Machine-learning estimates, not calculations

## theta-Al₂O₃, As dopant on an O site neighboring the O vacancy
ML-predicted hybrid DFT (HSE06) results
E_bind for As_O⁺³ + V_O⁺² -> (As_O-V_O)⁺⁵ (positive = bound): -2.01 eV

## rhombohedral perovskite LaAlO₃, Y dopant on an Al site neighboring a Zr dopant on an Al site
surrogate hybrid DFT (HSE06) results
E_bind for Y_Al⁰ + Zr_Al⁺¹ -> (Y_Al-Zr_Al)⁺¹ (positive = bound): 0.05 eV

## wurtzite AlN (space group P6₃mc), Nb dopant on an Al site neighboring a P dopant on an Al site
surrogate hybrid DFT (HSE06) results
E_bind for Nb_Al⁺¹ + P_Al⁰ -> (Nb_Al-P_Al)⁺¹ (positive = bound): 1.17 eV

## 4H-SiC, F dopant on a C site neighboring a Ge dopant on a C site
ML-predicted hybrid DFT (HSE06) results
E_bind for F_C⁺¹ + Ge_C⁰ -> (F_C-Ge_C)⁺¹ (positive = bound): 1.03 eV